Machine-learning estimates, not calculations

monoclinic HfO2 [No. 14], interstitial Mg (Mg_i) diffusion, q=0
functional: ML-predicted DFT (r2SCAN)
migration barrier: 2.12 eV